Neural-network predictions for materials that may not exist (not calculations):

formula & method & remark & Young's modulus [GPa] \\
\hline
amorphous K33Co31Nb22W14 oxide & ML-r2SCAN+rVV10 & a learned potential made the glass & 40.0 \\
amorphous B57Si33Fe10 oxide & ML-r2SCAN+rVV10 & a learned potential made the glass & 37.2 \\
Co$_{0.76}$C$_{0.1}$Zr$_{0.09}$Fe$_{0.05}$ glass & ML-r²SCAN & a learned potential made the glass; the modulus is about 15% above a fully relaxed glass's & 150 \\
Zn$_{0.65}$N$_{0.23}$Hf$_{0.09}$H$_{0.03}$ glass (ρ = 2.951 g/cm³) & ML-r2SCAN+rVV10 & a learned potential made the glass & 173 \\
Al$_{0.57}$Nb$_{0.38}$Ta$_{0.05}$O$_{1.93}$ glass & ML-r2SCAN+rVV10 & a learned potential made the glass & 113 \\
amorphous Si63Y25Zr12 oxynitride with 30% N & ML-r2SCAN+rVV10 & a learned potential made the glass & 118 \\
amorphous Si61Hf39 oxide & ML-r2SCAN+rVV10 & a learned potential made the glass & 80 \\
Ba$_{0.69}$Sc$_{0.17}$Zn$_{0.14}$O$_{1.08}$ glass & ML-r2SCAN+rVV10 & a learned potential made the glass & 46.8 \\
S$_{0.5}$Te$_{0.41}$Si$_{0.09}$ glass & ML-r2SCAN+rVV10 & a learned potential made the glass & 16.0 \\
Hf$_{0.69}$La$_{0.19}$Al$_{0.07}$Ba$_{0.05}$O$_{1.82}$ glass & ML-r2SCAN+rVV10 & a learned potential made the glass & 119 \\
Sn$_{0.41}$Ga$_{0.26}$In$_{0.22}$Ba$_{0.11}$O$_{1.65}$ glass & ML-r2SCAN+rVV10 & a learned potential made the glass & 105 \\
C-B-Si glass (21 at.% B and 13 at.% Si, balance C, ρ = 2.628 g/cm³) & ML-r2SCAN+rVV10 & a learned potential made the glass & 300 \\